ML-DFT-r2SCAN predicts that a dilute Ni solute in Hf [Im-3m] has a heat of solution from its element of 0.43 eV.